Crystal	Space group	System	Functional	Remark	Result
LaTmCo₂Sn₂C	Cm, No. 8	-	ML-HSE06 hybrid DFT	4f levels left out	estimated energy band gap 0.00 eV
MgAu₈Sn₂	C2/m, No. 12	-	ML-r2SCAN meta-GGA	-	enthalpy of formation -0.12 eV per atom
MnCu₂Mo₈Os₆N₃	R-3m, No. 166	-	ML-r2SCAN meta-GGA	-	bulk elastic modulus 306 GPa
Ba₅Pd₃	I4/mcm, No. 140	(110) surface plane	ML-r2SCAN meta-GGA	-	γ_surf 0.44 J m-2
Ga–Ge–P–Se glass (14 at.% Ga, 34 at.% Ge, 32 at.% P and 20 at.% Se)	-	-	ML-r²SCAN+rVV10	a learned potential made the glass	Young's modulus E 60 GPa
CaCu₂O₃	Pmmn, No. 59	-	ML-r²SCAN+U+rVV10, with HSE06's ε∞	-	static dielectric constant 10.6
MgMoO₄	C2/m, No. 12	-	ML-r²SCAN+U and HSE06	-	static dielectric constant 7.2
Na₂₀Zn₃Si₉P₂O₃₈	P-1, No. 2	(01-1) surface plane	ML-r2SCAN meta-GGA	-	γ_surf 0.66 J m-2
VSn₂ deposited on β-Ga₂O₃(-201)	-	-	ML-r2SCAN meta-GGA	-	interfacial energy γ 0.53 J m-2
AgY₃O₂(VO₄)₂	P1, No. 1	v_Ag defect	ML-r²SCAN with HSE06 band edges	further charges may be stable	trap level Et − Ev (0/-) 1.01 eV
RaCdSb₂O₇	P-1, No. 2	-	ML-HSE06 hybrid DFT	-	ε_inf 3.65
Pb₂MgO₃	Pnma, No. 62	-	ML-r2SCAN meta-GGA	-	estimated energy band gap 2.06 eV
CuAu(101)/Ca-ended CaZrO₃(010) interface	-	-	ML-r²SCAN+rVV10 with HSE06 band edges	-	Schottky barrier height for electrons 2.45 eV
CaMnOTe	Cmc2₁, No. 36	-	ML-r²SCAN and HSE06	-	ε_inf 5.24
Ti₃ZnGa₂Ir₃Rh₃	Pm-3m, No. 221	-	ML-r2SCAN meta-GGA	-	enthalpy of formation -0.87 eV per atom
TlYSe₄	P4/nbm, No. 125	-	ML-r²SCAN+rVV10	-	mh 0.42 m0